Estimated by a model fitted to DFT

rock-salt PaN(100) deposited on tetragonal TaMoN(001) was studied in ML-estimated r²SCAN+rVV10, where its work of separation per unit area equals 2.31 J m⁻². AuCu3-type TmIn3(100) deposited on cubic LaN(100) was studied in ML-estimated r²SCAN+rVV10 (remark: this method failed a lab check: work of separation), where its work of separation per unit area equals 1.28 J m⁻². Within ML-estimated r²SCAN+rVV10, hexagonal SrCuAs(0001) deposited on trigonal MgO2H2(0001) is found to have a work of separation per unit area of 0.78 J m⁻². orthorhombic Si2N2O(100) deposited on aragonite-type NdBO3(011) was studied in ML-estimated r²SCAN+rVV10, where its work of separation per unit area equals 1.9 J m⁻². Pm-3m LuMg(110) on P-31c Ti6O(0001) was studied in ML-estimated r²SCAN+rVV10, where its work of separation per unit area equals 3.21 J m⁻². monoclinic NbSb2(001) deposited on fcc Rh(111) was studied in ML-estimated r²SCAN+rVV10, where its work of separation per unit area equals 4.04 J m⁻². Within ML-estimated r²SCAN+rVV10, orthorhombic LaRh(111) deposited on cubic SrF2(110) (remark: this method failed a lab check: work of separation) is found to have a work of separation per unit area of 0.81 J m⁻². R-3m Ba2PCl(10-14) on Fm-3m RbF(100) was studied in ML-estimated r²SCAN+rVV10, where its work of separation per unit area equals 0.42 J m⁻². R-3m MoB2(10-14) on P63/mmc Ti3AlC2(0001) was studied in ML-estimated r²SCAN+rVV10, where its work of separation per unit area equals 4.77 J m⁻². Within ML-estimated r²SCAN+rVV10, tetragonal Hf2Si(101) deposited on rock-salt PaAs(100) is found to have a work of separation per unit area of 2.52 J m⁻². Within ML-estimated r²SCAN+rVV10, hcp Os(10-10) deposited on monoclinic Ni3Sn4(20-1) is found to have a work of separation per unit area of 3.71 J m⁻². Pm-3n W(100) on I222 Ag2BaSnS4(001) was studied in ML-estimated r²SCAN+rVV10 (remark: this method failed a lab check: work of separation), where its work of separation per unit area equals 2.7 J m⁻². α-Ti3SiC2(0001) deposited on γ′-Cu3Al(100) was studied in ML-estimated r²SCAN+rVV10, where its work of separation per unit area equals 4.14 J m⁻². Within ML-estimated r²SCAN+rVV10, Fm-3m CoSi2(110) on Fd-3m ZrMo2(111) is found to have a work of separation per unit area of 4.6 J m⁻². Within ML-estimated r²SCAN+rVV10, Na(110) on CaZrO3(001) (orthorhombic perovskite structure) (remark: this method failed a lab check: a work of adhesion's change between two substrates) is found to have an interface separation energy of 0.62 J m⁻². Within ML-estimated r²SCAN+rVV10, bcc Mo(100) deposited on cubic Ba3SnO(111) is found to have a work of separation per unit area of 2 J m⁻². Within ML-estimated r²SCAN+rVV10, I222 Ag2BaSnSe4(001) on I41/a CaZnF4(001) is found to have a work of separation per unit area of 0.48 J m⁻². Within ML-estimated r²SCAN+rVV10, trigonal Co2AlSi2(0001) deposited on orthorhombic PtSi(011) is found to have a work of separation per unit area of 2.58 J m⁻². Na(110)/B-terminated aluminium diboride-type ScB2(11−21) was studied in ML-estimated r²SCAN+rVV10 (remark: this method has passed no lab check, and failed one on pairs that react), where its interface separation energy equals 1.46 J m⁻². Within ML-estimated r²SCAN+rVV10, Pnnm CrB4(001) on P6/mmm TaB2(0001) is found to have a work of separation per unit area of 5.37 J m⁻². TiSi2(001) [Fddd] deposited on hexagonal MnTe(10-12) was studied in ML-estimated r²SCAN+rVV10 (remark: this method failed a lab check: work of separation), where its work of separation per unit area equals 1.3 J m⁻². Within ML-estimated r²SCAN+rVV10, F-43m ScNiSb(110) on R-3m B6P(10-11) is found to have a work of separation per unit area of 2.73 J m⁻². Within ML-estimated r²SCAN+rVV10, fluorite CaF2(111) deposited on cubic BeS(111)B is found to have a work of separation per unit area of 1.02 J m⁻². Within ML-estimated r²SCAN+rVV10, tetragonal ZrAl3(101) deposited on half-Heusler VFeSb(110) (remark: this method failed a lab check: work of separation) is found to have a work of separation per unit area of 2.84 J m⁻². Within ML-estimated r²SCAN+rVV10, P6/mmm LaGa2(0001) on P4/mmm FeNi(101) is found to have a work of separation per unit area of 3.36 J m⁻². I41/amd Sn(110) on R-3m RbHoSe2(10-14) was studied in ML-estimated r²SCAN+rVV10 (remark: this method failed a lab check: work of separation), where its work of separation per unit area equals 0.53 J m⁻². Within ML-estimated r²SCAN+rVV10, tetragonal CuAl2(101) deposited on orthorhombic ZrPtGe(100) is found to have a work of separation per unit area of 3.35 J m⁻². Fm-3m ScSb(100) on Pnma Sb2Se3(101) was studied in ML-estimated r²SCAN+rVV10 (remark: this method failed a lab check: work of separation), where its work of separation per unit area equals 0.54 J m⁻². hexagonal Pt2Si3(0001) deposited on hexagonal Hf5Ge3(0001) was studied in ML-estimated r²SCAN+rVV10, where its work of separation per unit area equals 3.38 J m⁻². tetragonal Sr4P2O(001) deposited on trigonal GaPO4(10-12) was studied in ML-estimated r²SCAN+rVV10, where its work of separation per unit area equals 1.71 J m⁻². Within ML-estimated r²SCAN+rVV10, stannite Cu2CdGeTe4(103) deposited on rhombohedral NaRhO2(0001) is found to have a work of separation per unit area of 0.85 J m⁻². cubic TiN(100) deposited on half-Heusler TaRuSb(100) was studied in ML-estimated r²SCAN+rVV10 (remark: this method failed a lab check: work of separation), where its work of separation per unit area equals 2.08 J m⁻².